| formula | space group | case | theory | remark | result |
|---|---|---|---|---|---|
| Imm2 Cu2SnTe3(101) on Pm-3m SrTiO3(100) | - | - | ML-r2SCAN+rVV10 | this method failed a lab check | work of separation per unit area 0.58 J/m^2 |
| BaSnO3(100) covered by AlP(100) | - | - | ML-r2SCAN+rVV10 with HSE06 band edges | - | valence band offset ΔEv (positive if lower in BaSnO3) 2.02 eV |
| Bi2CoSc5 | Pbam | - | ML-r2SCAN | - | plasma frequency ωp 1.45 eV |
| CuCl2O6 | P21 | neutral vacancy on the O sublattice, O-rich chemical potentials | ML-r2SCAN | - | E_f 0.85 eV |
| glassy Ag8Te35Se57 | - | - | ML-r2SCAN+rVV10 | a learned potential made the glass | density 5.39 g/cc |
| IrNiRbF6 | Imma | - | ML-r2SCAN+U | - | CBM effective mass 3.3 m_e |
| Sr6PdP2N | P21/c | (011) surface | ML-r2SCAN+rVV10 | - | γ_surf 0.67 J/m^2 |
| glassy 83GeO2·17SiO2 | - | - | ML-r2SCAN+rVV10 | a learned potential made the glass | Young's modulus E 46.3 GPa |
| CrScC4 | I4/mmm | - | ML-r2SCAN | - | formation energy per atom -0.07 eV per atom |
| SrSnO3/KTa0.5Nb0.5O3 on KTaO3(001) | - | - | an ML model of a dielectric-dependent hybrid + spin-orbit coupling | this method failed a lab check | conduction band offset ΔEc (positive if lower in SrSnO3) -0.70 eV |
| Ag2TiHf4Ba | F-43m | - | ML-r2SCAN | - | modulus of elasticity in shear 28.7 GPa |
| amorphous As28Ga23Se49 | - | - | ML-r2SCAN with HSE06's shift | a learned potential made the glass; this method failed a lab check | estimated optical gap E_opt from Tauc extrapolation 1.44 eV |
| Y6Ge2AsSe3 | C2/m | (10-3) surface | ML-r2SCAN+rVV10 | - | γ_surf 0.90 J/m^2 |
| glassy Ga14Ge28Se42S16 | - | - | ML-r2SCAN+D3 | a learned potential made the glass | energy of formation -0.33 eV per atom |
| Y6Zn4O12S | I-43m | - | ML-r2SCAN | - | static dielectric constant κ 14.4 |
| Ba2MgBeAs2F2 | Cm | at 300 K | ML-r2SCAN | - | lattice thermal conductivity without isotope scattering 3.4 W/m-K |
| Ho2MoSe2O14Te2 | P-1 | - | ML-r2SCAN+U and HSE06 | - | ε_inf 3.66 |
| BiCa7SrNaSe10 | Fm-3m | - | ML-r2SCANh | - | ε_inf 5.36 |
| L12 Al3Ce | - | Ce_i migration, path: the easiest | ML-r2SCAN on a learned potential's paths | - | migration barrier 0.72 eV |
| ZrP | Fm-3m | (111) slab | ML-r2SCAN | - | ΔE_COOH* (r2SCAN) -2.65 eV |
| cadmium in hexagonal close-packed cobalt at 450 K | - | - | ML-r2SCAN | - | GB segregation free energy -0.60 eV |
| single-layer MoSSe (S side down) on an Al(100) electrode | - | - | ML-r2SCAN+rVV10 | - | unrelaxed work of separation W_sep 0.49 J/m^2 |
| InN(10-10) covered by orthorhombic perovskite BaTiO3(100) | - | - | ML-r2SCAN+rVV10 with HSE06 band edges | - | valence band offset ΔEv (positive if lower in InN) -1.36 eV |
| W2TaTiC4 | R-3m | (01-15) slab | ML-r2SCAN | - | γ_surf 2.42 J/m^2 |